Within ML-r²SCAN, tetragonal SNi7P2As2 (I4/mmm, no. 139) is found to have an Im ε_inter at ħω = 0.5 eV of 69.
Sr2Pd5Sn (I4mm) was studied in ML-r²SCAN, where its Im ε_inter at ħω = 0.5 eV equals 51.
orthorhombic MoGd2N (Cccm, no. 66) was studied in ML-r2SCAN+rVV10, where its Im ε_inter at ħω = 0.5 eV equals 32.
Within ML-r²SCAN, Mn2PtSi (F-43m) is found to have an Im ε_inter at ħω = 0.5 eV of 38.